According to ML-r2SCAN+rVV10 with HSE06 band edges, C2/c Cu6Sn5(100) on R-3c LaAlO3(01-12) (remark: this method failed a lab check) has a Schottky barrier Φn of 2.3 eV.